Estimated by a model fitted to DFT

Q: What does surrogate r²SCAN give for migration of the Bi_Si–Vac_Si pair in 4H-SiC (+2 charge state)?
A: The migration barrier is 5.92 eV.

Task: estimate the ML-r²SCAN result for Au hopping between interstitial positions in ordered ferroelectric ZrHfO₄ (+1 charge state).
Answer: migration barrier 1.32 eV

Task: estimate the ML-r²SCAN result for migration of the C_O–Vac_O pair in tetragonal ZrO₂ (-2 charge state).
Answer: migration barrier 2.73 eV

Q: What does ML-r²SCAN give for Ga hopping between interstitial positions in garnet Al₅Y₃O₁₂ (+3 charge state)?
A: The migration barrier is 0.77 eV.

Q: What does ML-predicted r²SCAN give for Re migration by the vacancy mechanism in Nb (Im-3m) (bcc, on Nb's site, paired with a vacancy of Nb)?
A: The migration barrier is 1.69 eV.

Q: What does estimated HSE06 give for Si hopping between interstitial positions in tetragonal SnO (+2 charge state)?
A: The migration barrier is 1.02 eV.

Q: What does estimated r²SCAN give for Ru hopping between interstitial positions in polar orthorhombic HfO₂ (+4 charge state)?
A: The migration barrier is 3.21 eV.

Task: estimate the ML-r²SCAN result for P hopping between interstitial positions in rhombohedral YOF (+3 charge state).
Answer: migration barrier 1.52 eV

Q: What does estimated r²SCAN give for migration of the Cr_Co–Vac_Co pair in hcp Co?
A: The migration barrier is 0.78 eV.

Task: estimate the estimated r²SCAN result for Ta migration by the interstitial mechanism in BAs (F-43m) (zinc-blende, charge +1).
Answer: migration barrier 2.63 eV

Task: estimate the estimated HSE06 result for Y hopping between interstitial positions in α-quartz GeO₂ (+1 charge state).
Answer: migration barrier 0.92 eV

Task: estimate the estimated r²SCAN result for Hf hopping between interstitial positions in bulk 2H-WSe₂ (+2 charge state).
Answer: migration barrier 1.74 eV

Task: estimate the surrogate r²SCAN result for Co migration by the vacancy mechanism in NiSi (Pnma) (orthorhombic, on Si's site, paired with a vacancy of Si).
Answer: migration barrier 1.77 eV

Task: estimate the ML-estimated r²SCAN result for migration of the Sn_Zr–Vac_Zr pair in rock-salt ZrN.
Answer: migration barrier 3.64 eV

Task: estimate the ML-predicted r²SCAN result for Mo hopping between interstitial positions in bulk 2H-WS₂ (neutral).
Answer: migration barrier 1.37 eV

Q: What does ML-estimated HSE06 give for Mn migration by the vacancy mechanism in C (Fd-3m) (diamond-cubic, on C's site, paired with a vacancy of C, charge +2)?
A: The migration barrier is 7.85 eV.